Approximate values from a learned model (not calculations).

crystalline MoPd on amorphous Al2O3 with 7 O/nm² between them was studied in ML-r²SCAN (remark: a learned potential made the glass; this method failed a lab check), where its metal gate effective work function equals 5.84 eV.

Within ML-r²SCAN+rVV10, tetragonal AgGaSe2(103) grown on cubic Ba3SnO(111) (remark: this method failed a lab check) is found to have a W_sep of 1.83 J/m².

Within ML-r²SCAN+rVV10, Al3Sc(111) on C-ended Ti3AlC(001) (antiperovskite structure) (remark: this method failed a lab check) is found to have a W_sep of 2.67 J/m².

Within ML-r²SCAN, Ba2CaO3 (space group Fddd) is found to have a CBM effective mass of 0.57 m₀.

N on O's site in Zr2O3(CO3) (space group C2/m) (in the growth that favours it most) was studied in ML-r²SCAN with HSE06 band edges (remark: further charges may be stable), where its midgap formation energy equals 2.85 eV.

Within ML-r²SCAN, Sc3CoC4 in contact with AlP(001) is found to have an interface energy of 0.06 J/m².

melt-quenched amorphous silicon yttrium lanthanum oxynitride (Y/(Si+Y+La) = 0.39, La/(Si+Y+La) = 0.07, N/(N+O) = 0.17) was studied in ML-r²SCAN (remark: a learned potential made the glass), where its energy of formation (E_form) equals -3.00 eV per atom.

La5Mo2N6 (space group C2/m) was studied in ML-r²SCAN, where its ρ(300 K) equals 107 μΩ-cm.

Within ML-r²SCAN+rVV10, VIrTe4 in bilayer form (remark: this method failed a lab check) is found to have a work of separation W_sep of 0.413 J/m².

Within an ML model of a dielectric-dependent hybrid + spin-orbit coupling, Ba0.5Sr0.5TiO3/PbZr0.5Ti0.5O3 on La0.5Y0.5Sc0.75Lu0.25O3(001) (remark: this method failed a lab check) is found to have a conduction band offset of the second layer with respect to the first layer of 0.56 eV.

Substitutional Pa on the La site (PaLa) in lanthanum(III) chloride (space group P63/m) was studied in ML-r²SCAN+rVV10 with HSE06 band edges (remark: further charges may be stable), where its (-/0) thermodynamic transition level above the valence band edge equals 5.10 eV.

Within ML-r²SCAN, Mg in contact with GaN(10-10) is found to have an interface energy of -0.02 J/m².

R-3m ScAlCO(01-12) on Pm-3m SrTiO3(100) was studied in ML-r²SCAN+rVV10 (remark: this method failed a lab check), where its W_sep equals 1.74 J/m².

Within ML-r²SCAN, the amorphous SiO2/HfO2 interface modified by an oxide layer of 75 at.% Be and 25 at.% Bi on a cation basis (remark: a learned potential made the glass; this method failed a lab check; the HfO2 is largely crystalline) is found to have a shift in threshold voltage of -0.178 V.

Within ML-HSE06 + spin-orbit coupling, an In0.3125Ga0.6875As0.5625P0.4375/Al0.4375In0.5625P heterostructure (substrate: In0.125Ga0.875As(001)) (remark: this method failed a lab check) is found to have a valence band offset of the first layer with respect to the second layer of 0.54 eV.

Within ML-r²SCAN+rVV10, melt-quenched amorphous Zr0.78La0.2Y0.02O1.89 (remark: a learned potential made the glass) is found to have a density (d) of 5.66 g/cm3.

melt-quenched amorphous La0.9Sc0.1Ox was studied in an ML model of a learned potential, where its mass per unit volume equals 5.64 g/cm3.

Within ML-RPBE, PCoV2(110) (space group Fm-3m) is found to have a RPBE-calculated adsorption energy E_ads for OH of -1.23 eV.

Sr2TiAl8Cu2 (space group Pmc21) was studied in ML-r²SCAN, where its formation energy per atom equals -0.26 eV per atom.

a β-Al1.25In0.5Ga0.25O3/β-Ga0.75Al1.25O3 heterostructure (substrate: β-Al0.5Ga1.5O3(001)) was studied in an ML model of a dielectric-dependent hybrid + spin-orbit coupling (remark: this method failed a lab check), where its valence band offset of the first layer with respect to the second layer equals 0.20 eV.

Within ML-r²SCAN, melt-quenched amorphous Ge0.64Te0.23As0.08Sb0.05 (remark: a learned potential made the glass) is found to have a static relative permittivity of 27.3.

Within ML-r²SCAN with HSE06's shift, amorphous Si78Fe22 oxynitride with 7% N (remark: a learned potential made the glass; this method failed a lab check) is found to have an estimated Tauc band gap of 4.70 eV.

Within ML-r²SCAN, C10H12N2OS2 (space group P-1) (remark: without LO-TO splitting) is found to have a highest optical phonon frequency at Γ of 3237 cm-1.

P21/m HfTe3(001) on Fm-3m Ir2P(111) was studied in ML-r²SCAN+rVV10 (remark: this method failed a lab check), where its W_sep equals 1.38 J/m².